Estimates for ideal, clean interfaces

Within estimated r2SCAN+rVV10, the V(100)/GaS(0001) interface (remark: this method failed a lab check: work of separation) is found to have an interfacial work of separation of 2.6 J/m2. Within estimated r2SCAN+rVV10, the Rh(111)/TaC(110) (rock salt type) interface (remark: this method has passed no lab check, and failed one on pairs that react) is found to have an interfacial work of separation of 5.27 J/m2. the monoclinic Al₂O₃(100)/TlErS₂(0001) interface was studied in estimated r2SCAN+rVV10, where its interfacial work of separation equals 0.21 J/m2. the YSe(100)/BaPd(010) interface was studied in estimated r2SCAN+rVV10, where its interfacial work of separation equals 0.59 J/m2. Within estimated r2SCAN+rVV10, Ni(001) on MoO2(−101) (tugarinovite structure) (remark: this method has passed no lab check, and failed one on pairs that react) is found to have an interfacial work of separation of 2.15 J/m2. Within estimated r2SCAN+rVV10, the CaSe(100)/CuRhO₂(011̄2) interface is found to have an interfacial work of separation of 1.14 J/m2. Within estimated r2SCAN+rVV10, the Sb(0001)/TiSi(001) (FeB type) interface (remark: this method has passed no lab check, and failed one on pairs that react) is found to have an interfacial work of separation of 1.02 J/m2. Within estimated r2SCAN+rVV10, the V₂AlC(0001)/Ta₅Si₃(101) interface is found to have an interfacial work of separation of 5.19 J/m2. the NbRh₃(110)/V₃Ge(110) interface was studied in estimated r2SCAN+rVV10, where its interfacial work of separation equals 6.2 J/m2. Within estimated r2SCAN+rVV10, the ε-GaSe(0001)/KCl(100) interface is found to have an interfacial work of separation of 0.2 J/m2. Within estimated r2SCAN+rVV10, the Ba₂Nb₅O₉(001)/AlGaAs₂(112) [zincblende (110)] interface (remark: this method failed a lab check: work of separation) is found to have an interfacial work of separation of 0.9 J/m2. Within estimated r2SCAN+rVV10, C2/m NbSb2(20-1) on I4/mmm NbPd3(112) is found to have an interfacial work of separation of 2.64 J/m2. Within estimated r2SCAN+rVV10, the Er(0001)/SrSn(001) interface is found to have an interfacial work of separation of 1.63 J/m2. Fm-3m HoTe(100) on I-4 ZnIn2Te4(100) was studied in estimated r2SCAN+rVV10 (remark: this method failed a lab check: work of separation), where its interfacial work of separation equals 0.67 J/m2. Within estimated r2SCAN+rVV10, the Zr₅Te₄(100)/Ga₂Se₃(010) interface (remark: this method failed a lab check: work of separation) is found to have an interfacial work of separation of 1.14 J/m2. the Mg(0001)/V-ended VB₂(0001) (aluminium diboride type) interface was studied in estimated r2SCAN+rVV10 (remark: this method has passed no lab check, and failed one on pairs that react), where its interfacial work of separation equals 2.87 J/m2.